{"formula": "Ti3AuGa2", "sg": "P4/mmm", "xc": "ML-r2SCAN", "ε″(633 nm)": 18}